These calculated values have been blurred a little, so none is exact.

The table lists the approximate HSE06 binding energy of the complex for neutral defects (energy cost of separating the pair) for a boron-on-silicon substitution next to a scandium-on-silicon substitution in 4H-silicon carbide as 1.16 eV.
For the 2D heterostructure SnS/In2Se3-oct (remark: unreliable, as it has next to no gap; this method failed a lab check: barrier for holes), the approximate r2SCAN+rVV10 with HSE06 band edges valence-band offset (bottom layer minus the top layer) is -1.17 eV.
Approximate r2SCAN with HSE06 band edges φBp for W₃Al deposited on Al₂O₃ (remark: a learned potential made the glass; doubtful): about 4.6 eV.
When Ta on Hf's site next to interstitial H in HfO2 (Pca21) is treated with approximate HSE06, the (-2/-3) thermodynamic transition level below the conduction band edge is 0.99 eV.
Approximate HSE06 binding energy of the complex for neutral defects (energy cost of separating the pair) for a tin-on-indium substitution next to zinc on the gallium site in InGaZnO₄ (IGZO) (P2/m, ordered alloy structure): about 2.63 eV.
The value we adopt for the approximate r2SCAN+rVV10 with HSE06 band edges conduction-band offset (top layer minus the bottom layer) of the 2D heterostructure HfS₃/MoSi₂N₄ is about -1.01 eV.
We consider V_{O}-mediated C_{O} diffusion in rock salt magnesium oxide (net charge 0, unpaired electrons: 2) (remark: If the spin changes on the way, to 0 unpaired electrons, the barrier in r2SCAN could be as low as 3.45 eV; If the spin changes on the way, to 0 unpaired electrons, the barrier in HSE06 could be as low as 3.22 eV), for which the approximate r2SCAN 3D migration energy barrier Em is about 3.72 eV.
Estimated valence-band offset (first layer minus the second layer) for the CdSe/AlGaSb (81.25% Al) heterojunction, strained to GaSb (110) (approximate HSE06+SOC): -1.3 eV.
The approximate HSE06 number for the (-1/-2) thermodynamic transition level above the valence band edge of a strontium-on-hafnium substitution next to a tantalum-on-hafnium substitution in polar orthorhombic hafnium oxide (Pca2₁) is about 4.78 eV.
Checked the approximate HSE06 binding energy of the complex for n-type limit, EF = Ec (energy cost of separating the pair) for a silver-on-zinc substitution next to an aluminum-on-zinc substitution in zincite (zinc oxide) and got about 0.68 eV.
What does approximate HSE06 give for the (+1/0) thermodynamic transition level above the valence band edge of an oxygen divacancy in cubic yttrium oxide (Ia-3)? about 4.50 eV.
Density functional theory with approximate r2SCAN puts the segregation energy from bulk Si for Zn in place of Ge or Si at the interface of Si0.5Ge0.5 on Si(111) (1.95×10¹⁴ per cm²) (remark: the alloy is an ordered stand-in) at -0.39 eV.
For reference, the approximate HSE06 energy at the Ge site in bulk Si₀.₇₅Ge₀.₂₅ relative to the main interface site for the Si-on-Si₀.₇₅Ge₀.₂₅(001) heterojunction with S incorporated on an interfacial Ge or Si lattice site (2D concentration of 1.66×10¹⁴ atoms per cm²) (remark: the alloy is an ordered stand-in) is about 0.03 eV.
For RhTe on β-Ga2O3(001) (remark: this method failed its lab check), the φBn expected from approximate r2SCAN with HSE06 band edges is about 0.52 eV.
Going by approximate HSE06+SOC, the conduction-band offset (second layer minus the first layer) for the AlGaN (50% Al)/GaN heterojunction, strained to Al₀.₅Ga₀.₅N (0001) should be about -0.63 eV.
